Surrogate-model predictions for known or invented materials (not calculations)

R-3c alumina(0001)/Cmcm Zr3AlN(001) by ML-r²SCAN+rVV10 (remark: this method failed a lab check) -> interface separation energy 2.06 J/m2
O9Sr2V5 (P4/mmm), neutral O vacancy, at the O-rich extreme by ML-r²SCAN -> formation enthalpy 5.43 eV
Sr2CaAg3 (P-3m1) by ML-r²SCAN -> Drude plasma frequency 4.76 eV
amorphous Y0.78B0.22O0.475N0.683 by ML-r²SCAN+rVV10 (remark: a learned potential made the glass) -> mass density 4.76 g/cm³
GaAsSb (81.25% Sb)–InAlSb (31.25% In) heterointerface (substrate: Al0.5Ga0.5Sb(001)) by ML-HSE06 with spin–orbit coupling (remark: this method failed a lab check) -> conduction band offset ΔEc (positive if lower in the first layer) 0.76 eV
Os3U (P6/mmm) by ML-r²SCAN, from the Fermi surface -> average plasma frequency 3.34 eV
Cu12K3RbSe8 (P-3m1) by ML-r²SCAN -> high-frequency dielectric constant ε∞ (r2SCAN) 5.47
Ta3Nb2In (Fm-3) by ML-r²SCAN -> modulus of rigidity (G) 54 GPa
(100)-oriented AuMn4 surface (I4/m) by ML-r²SCAN -> surface energy 1.63 J/m2
amorphous Ti53P22Ca17K8 oxide by ML-r²SCAN+rVV10 (remark: a learned potential made the glass) -> per-atom formation energy -3.12 eV/atom
Ta2GaAl (Cmcm) by ML-r²SCAN -> Drude plasma frequency 3.08 eV
Co4Mn3 (P-1), neutral Mn vacancy, at the Mn-rich extreme by ML-r²SCAN -> formation enthalpy 1.90 eV
amorphous 53ZnO–47TiO2 (mol%) by ML-r²SCAN+rVV10 (remark: a learned potential made the glass) -> per-atom formation energy -2.57 eV/atom
F12Ni2VZn3 (P4) by ML-r²SCAN -> ΔEf -2.52 eV/atom
Ag2As2Ca8Mg2Pd5 (C2/m), interchange of one Mg atom and one Ag atom, charge: 0 by ML-r²SCAN -> close anti-site pair energy 0.40 eV
P63/mmc NiAs(10-10) on I-42m Zr3GeO8(001) by ML-r²SCAN+rVV10 (remark: this method failed a lab check) -> interface separation energy 0.42 J/m2
IrSb2 (Pa-3) by ML-r²SCAN+rVV10 -> Drude plasma frequency 3.66 eV
BrNTi (R-3m), Br vacancy by ML-r²SCAN+rVV10 with HSE06 band edges (remark: further charges may be stable) -> (+1/0) charge transition level above the VBM 1.24 eV
Ag2F6Hf (P-62m), Fe at the Hf position, defect formation energy minimized over growth conditions by ML-r²SCAN with HSE06 band edges (remark: further charges may be stable) -> formation energy ΔEf with the Fermi level at the center of the bandgap 0.58 eV
amorphous Si77Co13B10 at 2.387 g/cm³ by ML-r²SCAN (remark: a learned potential made the glass) -> static relative permittivity 19.8
(010)-oriented Cu13Ni3 surface (Cmmm) by ML-r²SCAN -> E_vac − EF 4.66 eV
Ti(0001) on LaOCl(001) (matlockite structure) by ML-r²SCAN+rVV10 (remark: this method failed a lab check) -> work of interfacial separation per unit area 1.04 J/m2
AlRhS (P2_13), neutral Al vacancy, at the Al-rich extreme by ML-r²SCAN -> formation enthalpy 2.98 eV
amorphous 51.5ZrO2–22.7La2O3–17.2BaO–8.6GeO2 (mol%) by ML-r²SCAN with HSE06's shift (remark: a learned potential made the glass; this method failed a lab check) -> estimated Tauc gap 5.21 eV